At the ML-r2SCAN level, the (130) surface of YTa2C4 [Cmcm] shows a r²SCAN adsorption energy of H of -0.96 eV.